Surrogate-model predictions

At the ML-predicted HSE06 level, Ge occupying one Zn site and Ag at a site normally held by Zn side by side in wurtzite ZnO (remark: shallow levels aren't counted) shows an energy of the +2/+1 transition above the valence band top of 0.35 eV.

According to ML-predicted HSE06, the gallium vacancy beside sulfur substituting for nitrogen in wurtzite GaN (remark: shallow levels aren't counted) has a ε(-1/-2) above the valence band maximum of 1.89 eV.

At the surrogate HSE06 level, Na at a site normally held by In and K at a site normally held by Ga on neighbouring sites in InGaZnO4 (P2/m) (an ordered alloy) (remark: shallow levels aren't counted) shows a (-2/-3) level measured from the valence band maximum of 1.9 eV.

According to estimated HSE06, Fe at an Al site paired with S replacing an O atom in sapphire (Al2O3) (remark: shallow levels aren't counted) has a +2/+1 thermodynamic level (from VBM) of 1.52 eV.

At the estimated HSE06 level, As on N's site next to Zn on Al's site in 2H-AlN (remark: shallow levels aren't counted) shows a transition level above valence band (+3/+2) of 0.55 eV.

At the surrogate HSE06 level, Mg at a site normally held by B with Ti on the B sublattice as its nearest neighbour in hexagonal BN (remark: shallow levels aren't counted) shows a -1/-2 level relative to the VBM of 5.33 eV.

At the surrogate HSE06 level, Ta on the Hf sublattice paired with a single Sc atom replacing Hf at nearest-neighbour distance in monoclinic HfO2 (remark: shallow levels aren't counted) shows a transition level for -1/-2 relative to the VBM of 5.39 eV.

According to ML-HSE06, a Be_Si substitution paired with the silicon vacancy in α-quartz SiO2 (P3221) (remark: shallow levels aren't counted) has a transition level above valence band (-1/-2) of 3.6 eV.